Calculated results with some random noise added

sinoite (Si2N2O), V_O vacancy beside a F atom occupying an O site / approximate HSE06 (remark: the host may rearrange around F_O(0)) / E_B (neutral) 0.21 eV
alpha-Al2O3 [R-3c], C substituting for Al adjacent to a single Ga atom replacing Al / approximate HSE06 / energy gain upon C_Al(+3) + Ga_Al(0) → C_Al–Ga_Al(+3) 0.12 eV